| Crystal | Symmetry | System | Functional | Result |
|---|---|---|---|---|
| Y₂NBr₃ | #60 | at 300 kelvin | ML-DFT (r2SCAN) | median lifetime (heat carriers) 2.41 ps |
| Sr₈Bi₃AsSe₂ | #5 | - | ML-hybrid DFT (HSE06) | estimated band gap with spin-orbit coupling 1.08 eV |